Formula; Symmetry; Method; Result
Cs2NiAs2; Cmcm, #63; ML-r2SCAN+rVV10; hole mass 3.17 m_e
AgScSb2S6; P-31c, #163; an ML model of a calculation of effective masses (r2SCAN on HSE06's structure, without spin-orbit coupling); mean hole mass 1.03 mₑ
C8Cu10CdClN5O2S2; P2_1, #4; ML-r2SCAN+rVV10; hole mass 2.18 m_e
La2GaIrO6; P2_1/c, #14; ML-DFT (r2SCAN); hole mass 2.62 m_e
YF3; P6_122, #178; ML-r2SCAN+rVV10; hole mass 5.3 m_e
Rb7As3H4BrCl19; Amm2; ML-r2SCAN+rVV10; hole mass 3.8 m_e
Sr2PoO4; I4/mmm, #139; ML-DFT (r2SCAN); hole mass 0.222 m_e
CsHgSb; Cmcm, #63; ML-r2SCAN+rVV10; hole mass 0.51 m_e
CuCd2GaS4; P2, #3; ML-r2SCAN+rVV10; hole mass 1.33 m_e
Zn2SnN2I2; P-4m2, #115; ML-HSE06 with spin-orbit coupling where it matters, averaged at 300 K; mean hole mass in HSE06 0.62 mₑ
C24H26Cl4O6Te2; P-1; ML-r2SCAN+rVV10; hole mass 6.1 m_e
Pb2ZrF8; Pnma, #62; ML-DFT (r2SCAN); hole mass 3.6 m_e
Ba2BiNbS6; C2/m; ML-r2SCAN+rVV10; hole mass 0.68 m_e
Rb2ErTa6Tl3Cl22; P-31c, #163; ML-r2SCAN+rVV10; hole mass 4.2 m_e
ordered Ta0.5Nb0.5CoSi; P-31m, #162; ML-DFT (r2SCAN); hole mass 1.29 m_e
NaMgCuF8; I-4m2, #119; ML-DFT (r2SCAN); hole mass 4.7 m_e
C2H6SeSBr2; Cc, #9; ML-r2SCAN+rVV10; hole mass 4.4 m_e
ordered BaSe1.5S0.5; P1, #1; ML-r2SCAN+rVV10; hole mass 1.43 m_e
CsBiCuCl5; C2/c; ML-r2SCAN+rVV10; hole mass 5.7 m_e
Ca4TeS3; Pca21; ML-r2SCAN+rVV10; hole mass 0.84 m_e
Ag3Sc3HfSe8; R-3m; ML-DFT (r2SCAN); hole mass 0.41 m_e
In2Co6S9O3; R-3, #148; ML-DFT (r2SCAN); hole mass 2.75 m_e
PtZr2O6; C2/c, #15; ML-DFT (r2SCAN); hole mass 2.80 m_e
C20H16Cd2N10O16; P-1, #2; ML-r2SCAN+rVV10; hole mass 14.2 m_e
BaLu2O4; Fd-3m, #227; ML-DFT (r2SCAN); hole mass 1.85 m_e
CdVCl4; C2/m, #12; ML-r2SCAN+U; hole mass 15.4 m_e
Hf7Co7AgOsCl48; P-1, #2; ML-r2SCAN+U+rVV10; hole mass 14.1 m_e
NiTiF6; P-1, #2; ML-r2SCAN+U; hole mass 13.2 m_e
ordered SnSe1.5S0.5; C2, #5; ML-r2SCAN+rVV10; hole mass 0.88 m_e
InCuNi2As3O12; P21/c; ML-r2SCAN+rVV10; hole mass 11.9 m_e
BaRuOF4; Pbcm, #57; ML-DFT (r2SCAN); hole mass 8.8 m_e
Tl2NiTiO6; R3, #146; ML-r2SCAN+U, averaged at 300 K; mean hole mass 3.7 mₑ